Surrogate-model predictions

At the estimated r2SCAN+rVV10 level, a γ′-Cu3Al(001)/trigonal SiO2(10-10) junction (remark: this method failed a lab check: work of separation) shows a work of separation per unit area of 2.41 J m⁻².
According to estimated r2SCAN+rVV10, a tetragonal Hf5Te4(110)/orthorhombic KAuO2(011) junction (remark: this method failed a lab check: work of separation) has a work of separation per unit area of 1.15 J m⁻².
At the estimated r2SCAN+rVV10 level, Fddd Ag2SO4(011) on R-3m NaYS2(10-14) shows a work of separation per unit area of 1.03 J m⁻².
According to estimated r2SCAN+rVV10, a cubic ScAl3(110)/orthorhombic Zr3AlN(021) junction has a work of separation per unit area of 2.86 J m⁻².